Machine-learning estimates, not calculations

Task: estimate the surrogate r2SCAN+rVV10 result for TaN(11-20) [P-62m] on top of bcc Nb(110).
Answer: interface separation energy 4.56 J m⁻²

Task: estimate the surrogate r2SCAN+rVV10 result for rhombohedral Ti8C5(01-15) on top of orthorhombic SnS(100) (remark: this method failed a lab check: work of separation).
Answer: interface separation energy 2.03 J m⁻²

Task: estimate the surrogate r2SCAN+rVV10 result for δ-Ni2Si(101) on top of cubic SrCl2(111) (remark: this method failed a lab check: work of separation).
Answer: interface separation energy 0.55 J m⁻²

Task: estimate the surrogate r2SCAN+rVV10 result for Fd-3m HfMo2(111) on Pm-3m TbMg(111).
Answer: interface separation energy 3.77 J m⁻²